La2Te3 (lanthanum sesquitelluride) in #166 / ML-r2SCAN+U+rVV10 / shear elastic modulus 11.4 GPa
Li3V7Co6Pt6 in #156 / ML-r²SCAN / ΔE_f -0.35 eV per atom